Predictions of a model fitted to DFT for known or invented materials

- MgAu2 (I4/mmm): ML-r²SCAN room-temperature resistivity 5.5 uOhm cm
- a-V2Si2O9 in contact with 4H-SiC: ML-r2SCAN with hybrid band edges (remark: a learned potential made the glass; this method failed a lab check) conduction-band offset (insulator minus the semiconductor) 0.66 eV
- hexagonal CsCdBr3, oxygen-for-bromine substitution: ML-r2SCAN+rVV10 with HSE06 band edges (remark: further charges may be stable) charge-state transition level (0/+1) referenced to the VBM 1.55 eV
- Zr2ZnSe2 (P4/nmm), (110) surface: an ML model of the study of adsorption in HSE06+D4 (starting from r2SCAN's structures) E_ads of CO (HSE06+D4) -1.90 eV
- melt-quenched amorphous Al23.9La10.9Y4.4Hf4.4O34.4N22: ML-r2SCAN+rVV10 (remark: a learned potential made the glass) Young's modulus E 122 GPa
- Tl3SOF5 (P1): ML-r²SCAN formation energy from the elements -1.91 eV/atom
- La3GdScBi2SbO13 (#4): ML-r²SCAN (remark: without LO-TO splitting) ω_max(Γ) 673 cm^-1
- RbSc3F10 (#51): ML-r²SCAN formation energy from the elements -3.92 eV/atom